These calculated values have been blurred a little, so none is exact

{"formula": "carborundum (SiC)", "sg": "P63mc", "case": "P(i) diffusion, 4H, triply positive", "xc": "approximate r2SCAN", "migration barrier (within the (0 0 1) plane) [eV]": 1.72}
{"formula": "beryllia (BeO)", "sg": "P63mc", "case": "Br(i) diffusion, wurtzite, singly negative", "xc": "approximate HSE06", "migration barrier (in all three dimensions) [eV]": 2.88}
{"formula": "AlAs", "sg": "F-43m", "case": "In migration by the vacancy mechanism, zinc-blende, on Al's site, paired with a vacancy of Al, charge -3", "xc": "approximate r2SCAN", "migration barrier (in all three dimensions) [eV]": 2.4}
{"formula": "titanium mononitride (TiN)", "case": "vacancy-assisted diffusion of substitutional Mo on Ti sites", "xc": "approximate r2SCAN", "remark": "The test that the top is a first-order saddle didn't settle", "migration barrier (in all three dimensions) [eV]": 4}